Cs7CNBr6 (Cm) by ML-r2SCAN meta-GGA (remark: without LO-TO splitting) -> highest phonon wavenumber at q = 0 (without LO–TO splitting) 1062 cm^-1